Machine-learning estimates, not calculations

With estimated HSE06 hybrid DFT, we obtain for Cl on C's site next to F on C's site in 4H-SiC [P63mc] a binding energy E$_{b}$ for (Cl$_{\mathrm{C}}$-F$_{\mathrm{C}}$) (q = 0) from Cl$_{\mathrm{C}}$ (q = -1) + F$_{\mathrm{C}}$ (q = +1) (positive means attraction) of 1.86 eV. Calculations on Al on La's site next to C on O's site in hexagonal La2O3 [P-3m1] with estimated HSE06 hybrid DFT (remark: shallow levels aren't counted) yield a trap level E$_{t}$ − E$_{v}$ (2+/0) of 3.28 eV. With estimated HSE06 hybrid DFT, we obtain for a complex of an In vacancy defect and substitutional Hf on the In site (v$_{\mathrm{In}}$–Hf$_{\mathrm{In}}$) in ZB indium(III) phosphide (remark: shallow levels aren't counted) a trap level E$_{t}$ − E$_{v}$ (0/1-) of 0.38 eV. With ML-predicted HSE06 hybrid DFT, we obtain for a complex of vanadium at an interstitial site and substitutional Nb on the Hf site in monoclinic hafnia [P2$_{1}$/c, #14] a binding energy E$_{b}$ for (Nb$_{\mathrm{Hf}}$-vanadium$_{\mathrm{i}}$) (q = +3) from Nb$_{\mathrm{Hf}}$ (q = +1) + vanadium$_{\mathrm{i}}$ (q = +2) (positive means attraction) of -0.33 eV. With ML-predicted HSE06 hybrid DFT, we obtain for a complex of the O self-interstitial and substitutional Mg on the Zr site (O$_{\mathrm{i}}$–Mg$_{\mathrm{Zr}}$) in monoclinic ordered Hf$_{0.5}$Zr$_{0.5}$O$_{2}$ [Pc, #7] (ordered alloy structure) (remark: shallow levels aren't counted) a trap level E$_{t}$ − E$_{v}$ (1+/0) of 0.86 eV. Calculations on a complex of Li at an interstitial site and substitutional Y on the Be site (Li$_{\mathrm{i}}$–Y$_{\mathrm{Be}}$) in wurtzite beryllia with ML-estimated HSE06 hybrid DFT (remark: shallow levels aren't counted) yield a trap level E$_{t}$ − E$_{v}$ (2+/0) of 6.68 eV. Calculations on a complex of substitutional Li on the Si site and substitutional Hf on the Si site (Li$_{\mathrm{Si}}$–Hf$_{\mathrm{Si}}$) in alpha-quartz silicon dioxide with ML-predicted HSE06 hybrid DFT yield a binding energy E$_{b}$ for (Hf$_{\mathrm{Si}}$-Li$_{\mathrm{Si}}$) (q = +1) from Hf$_{\mathrm{Si}}$ (q = 0) + Li$_{\mathrm{Si}}$ (q = +1) (positive means attraction) of 1.67 eV. Calculations on a complex of the Mo self-interstitial and substitutional In on the Mo site (Mo$_{\mathrm{i}}$–In$_{\mathrm{Mo}}$) in molybdenite (molybdenum disulphide) [P6$_{3}$/mmc, #194] with surrogate HSE06 hybrid DFT yield a binding energy E$_{b}$ for (In$_{\mathrm{Mo}}$-Mo$_{\mathrm{i}}$) (q = -1) from In$_{\mathrm{Mo}}$ (q = -2) + Mo$_{\mathrm{i}}$ (q = +1) (positive means attraction) of 1.46 eV. Calculations on a complex of substitutional Ti on the B site and substitutional Sn on the B site (Ti$_{\mathrm{B}}$–Sn$_{\mathrm{B}}$) in cubic boron nitride with ML-predicted HSE06 hybrid DFT yield a binding energy E$_{b}$ for (Sn$_{\mathrm{B}}$-Ti$_{\mathrm{B}}$) (q = -1) from Sn$_{\mathrm{B}}$ (q = 0) + Ti$_{\mathrm{B}}$ (q = -1) (positive means attraction) of 1.54 eV. Calculations on a complex of Li at an interstitial site and O at a substitutional site (Li$_{\mathrm{i}}$–O$_{\mathrm{Si}}$) in diamond cubic silicon with ML-HSE06 hybrid DFT (remark: shallow levels aren't counted) yield a trap level E$_{t}$ − E$_{v}$ (1+/0) of 0.65 eV. Calculations on a complex of substitutional P on the Si site and substitutional F on the Si site (P$_{\mathrm{Si}}$–F$_{\mathrm{Si}}$) in zinc-blende Si$_{0.5}$Ge$_{0.5}$ (ordered alloy structure) with ML-predicted HSE06 hybrid DFT (remark: shallow levels aren't counted) yield a trap depth E$_{c}$ − E$_{t}$ (0/1-) of 0.08 eV. With ML-predicted r2SCAN meta-GGA, we obtain for As migration by the vacancy mechanism in TiO2 [I41/amd] (anatase, on Ti's site, paired with a vacancy of Ti, charge -3) a migration barrier of 2.44 eV. Calculations on Fe on Al's site next to interstitial Na in wurtzite AlN [P63mc] with surrogate HSE06 hybrid DFT (remark: shallow levels aren't counted) yield a trap level E$_{t}$ − E$_{v}$ (0/1-) of 5.53 eV. With surrogate HSE06 hybrid DFT, we obtain for a complex of Cr at an interstitial site and substitutional N on the O site (Cr$_{\mathrm{i}}$–N$_{\mathrm{O}}$) in cubic cerium dioxide a binding energy E$_{b}$ for (N$_{\mathrm{O}}$-Cr$_{\mathrm{i}}$) (q = +3) from N$_{\mathrm{O}}$ (q = 0) + Cr$_{\mathrm{i}}$ (q = +3) (positive means attraction) of 1.32 eV. With ML-predicted HSE06 hybrid DFT, we obtain for Ar$_{\mathrm{i}}$ migration in zircon-type hafnium orthosilicate (q=-2) a migration barrier of 0.64 eV. Calculations on a complex of the Ga self-interstitial and substitutional F on the O site (Ga$_{\mathrm{i}}$–F$_{\mathrm{O}}$) in β-gallium(III) oxide [C2/m, #12] with ML-estimated HSE06 hybrid DFT yield a binding energy E$_{b}$ for (F$_{\mathrm{O}}$-Ga$_{\mathrm{i}}$) (q = +4) from F$_{\mathrm{O}}$ (q = +1) + Ga$_{\mathrm{i}}$ (q = +3) (positive means attraction) of -1.16 eV. With ML-r2SCAN meta-GGA, we obtain for Nb$_{\mathrm{i}}$ migration in bixbyite indium(III) oxide (q=+5) a migration barrier of 1.63 eV. Calculations on Sb on Ge's site next to Te on O's site in rutile GeO2 [P42/mnm] with surrogate HSE06 hybrid DFT yield a binding energy E$_{b}$ for (Sb$_{\mathrm{Ge}}$-Te$_{\mathrm{O}}$) (q = +5) from Sb$_{\mathrm{Ge}}$ (q = +1) + Te$_{\mathrm{O}}$ (q = +4) (positive means attraction) of -1.4 eV. Calculations on a complex of Li at an interstitial site and substitutional Sn on the Al site (Li$_{\mathrm{i}}$–Sn$_{\mathrm{Al}}$) in θ-aluminum oxide [C2/m, #12] with ML-estimated HSE06 hybrid DFT yield a binding energy E$_{b}$ for neutral pair from neutral constituents (positive means attraction) of 2.54 eV. Calculations on a complex of substitutional Si on the Zn site and substitutional Lu on the Ga site (Si$_{\mathrm{Zn}}$–Lu$_{\mathrm{Ga}}$) in monoclinic InGaZnO$_{4}$ (IGZO) [P2/m, #10] (ordered alloy structure) with ML-HSE06 hybrid DFT yield a binding energy E$_{b}$ for (Lu$_{\mathrm{Ga}}$-Si$_{\mathrm{Zn}}$) (q = +2) from Lu$_{\mathrm{Ga}}$ (q = 0) + Si$_{\mathrm{Zn}}$ (q = +2) (positive means attraction) of 0.14 eV. Calculations on Re on W's site next to a vacancy of W in 2H-WS2 [P63/mmc] with ML-HSE06 hybrid DFT yield a binding energy E$_{b}$ for (Re$_{\mathrm{W}}$-v$_{\mathrm{W}}$) (q = -1) from Re$_{\mathrm{W}}$ (q = +1) + v$_{\mathrm{W}}$ (q = -2) (positive means attraction) of 1.18 eV. Calculations on a complex of Li at an interstitial site and a Sc vacancy defect (Li$_{\mathrm{i}}$–v$_{\mathrm{Sc}}$) in cubic scandia with ML-HSE06 hybrid DFT (remark: shallow levels aren't counted) yield a trap level E$_{t}$ − E$_{v}$ (1+/2-) of 1.43 eV. With ML-estimated HSE06 hybrid DFT, we obtain for a complex of Co at an interstitial site and substitutional Si on the Cu site (Co$_{\mathrm{i}}$–Si$_{\mathrm{Cu}}$) in cuprite (copper(I) oxide) a binding energy E$_{b}$ for neutral pair from neutral constituents (positive means attraction) of 1.04 eV. With ML-predicted HSE06 hybrid DFT, we obtain for a complex of Ni at an interstitial site and In at a substitutional site (Ni$_{\mathrm{i}}$–In$_{\mathrm{Ge}}$) in diamond-cubic germanium [Fd-3m, #227] (remark: shallow levels aren't counted) a trap level E$_{t}$ − E$_{v}$ (0/1-) of 0.31 eV. Calculations on a complex of Be at an interstitial site and substitutional Te on the N site (Be$_{\mathrm{i}}$–Te$_{\mathrm{N}}$) in wurtzite gallium(III) nitride [P6$_{3}$mc, #186] with ML-predicted HSE06 hybrid DFT yield a binding energy E$_{b}$ for (Te$_{\mathrm{N}}$-Be$_{\mathrm{i}}$) (q = +1) from Te$_{\mathrm{N}}$ (q = +1) + Be$_{\mathrm{i}}$ (q = +2) + 2 e⁻ (positive means attraction) of -0.11 eV. Calculations on Br on As's site next to F on As's site in cubic BAs [F-43m] with estimated HSE06 hybrid DFT (remark: shallow levels aren't counted) yield a trap depth E$_{c}$ − E$_{t}$ (2+/1+) of 1.29 eV. With surrogate HSE06 hybrid DFT, we obtain for N on C's site next to interstitial Cl in C [Fd-3m] (remark: shallow levels aren't counted) a trap level E$_{t}$ − E$_{v}$ (2+/1+) of 0.64 eV. Calculations on Ag on Al's site next to interstitial Cr in zinc-blende AlAs [F-43m] with ML-HSE06 hybrid DFT yield a binding energy E$_{b}$ for E$_{F}$ at the VBM (positive means attraction) of 0.55 eV. Calculations on Sr$_{\mathrm{i}}$ migration in rutile stannic oxide (q=+2) with ML-estimated r2SCAN meta-GGA yield a migration barrier of 0.69 eV. Calculations on a complex of substitutional Ta on the W site and substitutional B on the W site (Ta$_{\mathrm{W}}$–B$_{\mathrm{W}}$) in 2H-tungsten diselenide with surrogate HSE06 hybrid DFT yield a binding energy E$_{b}$ for (B$_{\mathrm{W}}$-Ta$_{\mathrm{W}}$) (q = -3) from B$_{\mathrm{W}}$ (q = -2) + Ta$_{\mathrm{W}}$ (q = -1) (positive means attraction) of -0.74 eV. Calculations on Ge on Si's site next to Sn on Si's site in beta-Si3N4 [P63/m] with surrogate HSE06 hybrid DFT (remark: shallow levels aren't counted) yield a trap level E$_{t}$ − E$_{v}$ (0/2-) of 4.2 eV. With estimated HSE06 hybrid DFT, we obtain for a complex of Ni at an interstitial site and substitutional Mn on the Ca site (Ni$_{\mathrm{i}}$–Mn$_{\mathrm{Ca}}$) in fluorite calcium fluoride a binding energy E$_{b}$ for (Mn$_{\mathrm{Ca}}$-Ni$_{\mathrm{i}}$) (q = -1) from Mn$_{\mathrm{Ca}}$ (q = -1) + Ni$_{\mathrm{i}}$ (q = 0) (positive means attraction) of 1.14 eV.